## manganese antimonide (MnSb) (space group Pnma), (013) face
ML-r²SCAN results
WF: 4.44 eV

## RbC4O3N2Na4Cl (space group P21/c)
ML-r²SCAN results
shear modulus G: 14.1 GPa

## Sc<sub>3</sub>Ni<sub>2</sub>Al<sub>7</sub> (space group R-3m), (01-15) face
ML-r²SCAN results
γ<sub>surf</sub>: 1.62 J m⁻²

## MnFe<sub>2</sub>NiGeP<sub>8</sub>W (space group Amm2)
ML-r²SCAN results
bulk modulus B<sub>0</sub>: 161 GPa

## AgMg(110)/Sr-terminated SrSnO<sub>3</sub>(010)
ML-r²SCAN+rVV10 results
remark: this method failed a lab check
work of separation: 0.84 J m⁻²

## Ag2ZnSiS4 (space group Pmn21), Ge on S's site, in the growth that favours it most
ML-r²SCAN with HSE06 band edges results
remark: further charges may be stable
formation energy ΔE<sub>f</sub> with the Fermi level at the center of the bandgap: 2.02 eV

## Zr<sub>2</sub>OsAuAs<sub>2</sub> (space group P-4m2)
ML-GGA-PBEsol results
shear modulus G: 47.6 GPa

## Mo(110)/CoSi<sub>2</sub>(111)
ML-r²SCAN+rVV10 results
remark: this method failed a lab check
work of separation: 4.46 J m⁻²

## β-(Y<sub>0.625</sub>Sc<sub>0.375</sub>)<sub>2</sub>O<sub>3</sub>/β-(Al<sub>0.375</sub>Ga<sub>0.625</sub>)<sub>2</sub>O<sub>3</sub>, coherently strained to (−201)-oriented β-Ga<sub>2</sub>O<sub>3</sub>
an ML model of a dielectric-dependent hybrid with spin–orbit coupling results
remark: this method failed a lab check
valence band discontinuity ΔE<sub>v</sub> (positive if higher in β-Y<sub>1.25</sub>Sc<sub>0.75</sub>O<sub>3</sub>): 0.19 eV

## CH<sub>8</sub>N<sub>3</sub>O<sub>4</sub>PS (space group C2/c)
ML-r²SCAN+rVV10 results
formation energy from the elements: -0.89 eV per atom

## Cu<sub>2</sub>HgSnSe<sub>4</sub> (space group Pbcn), Hg antisite on the Cu site, optimal growth conditions for forming the defect
ML-r²SCAN with HSE06 band edges results
remark: further charges may be stable
formation energy ΔE<sub>f</sub> with the Fermi level at the center of the bandgap: 0.13 eV

## CuAu14Al (space group Amm2), (011) surface
ML-r²SCAN results
WF: 5.02 eV

## SiGeSbSe3S3 (space group R-3)
ML-r²SCAN+rVV10 results
formation energy from the elements: -0.37 eV per atom

## Re(0001)/Si-terminated La<sub>2</sub>SiO<sub>5</sub>(010)
ML-r²SCAN+rVV10 with HSE06 band edges results
φ<sub>Bn</sub>: 2.16 eV

## Sc<sub>6</sub>Co<sub>3</sub>Ni<sub>5</sub>Sn<sub>6</sub>Pd (space group P3m1)
ML-r²SCAN results
plasma frequency: 2.05 eV

## Ti<sub>8</sub>Si (space group Fmmm), (001) face
ML-r²SCAN results
WF: 4.14 eV

## Sr<sub>10</sub>In<sub>2</sub>N<sub>3</sub> (space group C2/m), (001) face
ML-RPBE results
RPBE adsorption energy of CO: -1.01 eV

## Ba<sub>4</sub>PdAu (space group P4<sub>2</sub>/n), (120) face
ML-r²SCAN+rVV10 results
WF: 2.44 eV

## Pd<sub>8</sub>Zn<sub>2</sub>Al<sub>4</sub>Ge<sub>7</sub> (space group Pm)
ML-r²SCAN results
plasma frequency: 4.50 eV

## Ga<sub>2</sub>Cu<sub>2</sub>Ge<sub>2</sub>O<sub>9</sub> (space group P-3c1), (0001) face
ML-r²SCAN+U results
ionization potential: 6.95 eV

## CuGa<sub>2</sub> (space group P4/mmm), Cu–Ga antisite pair, charge: 0
ML-r²SCAN results
energy cost of swapping two nearby atoms: 0.97 eV

## amorphous La<sub>30</sub>As<sub>55</sub>Sb<sub>6</sub>P<sub>9</sub>
ML-r²SCAN+rVV10 results
remark: a learned potential made the glass
E-modulus: 48.0 GPa

## K2PtCl4 (111) with a ZrPtGe (001) overlayer
ML-r²SCAN+rVV10 results
remark: this method failed a lab check
work of separation: 1.16 J m⁻²

## Zr<sub>3</sub>SiC (space group Cmcm), neutral missing Zr atom, zirconium chemical potential at its upper limit
ML-r²SCAN results
E<sub>f</sub>: 4.52 eV

## MgMn<sub>3</sub>Fe<sub>7</sub>C<sub>6</sub>O<sub>23</sub> (space group P4bm)
ML-r²SCAN+U and HSE06 results
total (electronic + ionic) dielectric constant: 9.2

## ordered In<sub>0.25</sub>Al<sub>1.75</sub>O<sub>3</sub> (space group P-1), Si-on-Al substitution
ML-HSE results
remark: further charges may be stable
(+1/0) thermodynamic transition level above the valence band edge: 5.57 eV

## YScZr<sub>2</sub>N<sub>4</sub> (space group Imma)
ML-r²SCAN results
shear modulus G: 163 GPa

## SrMo<sub>2</sub>O<sub>4</sub>(TaO<sub>4</sub>)<sub>2</sub> (space group P2<sub>1</sub>/c)
ML-r²SCAN+rVV10 results
bulk modulus B<sub>0</sub>: 64 GPa

## Y<sub>2</sub>NiPtSi<sub>4</sub> (space group Amm2)
ML-r²SCAN results
shear modulus G: 62 GPa

## ZnO(0001) covered by Ag<sub>3</sub>Sn
ML-r²SCAN with HSE06 band edges results
remark: this method failed a lab check
φ<sub>Bn</sub>: -0.22 eV

## Pd<sub>5</sub>HfAs (space group P4/mmm)
ML-r²SCAN results
bulk modulus B<sub>0</sub>: 169 GPa

## orthorhombic AgCu<sub>2</sub>PS<sub>4</sub>(010) on top of tetragonal HfO<sub>2</sub>(001)
ML-r²SCAN+rVV10 results
remark: this method failed a lab check
work of separation: 0.55 J m⁻²